Machine-learning estimates, not calculations

{"formula": "Fm-3m YB12(111) on P63mc CdBr2(0001) [4H polytype]", "xc": "surrogate r²SCAN+rVV10", "remark": "this method failed a lab check: work of separation", "interface separation energy [J/m2]": 0.28}
{"formula": "Fm-3m Co2FeAl (110) covered by P42/mnm MoO2 (100)", "xc": "surrogate r²SCAN+rVV10", "interface separation energy [J/m2]": 1.73}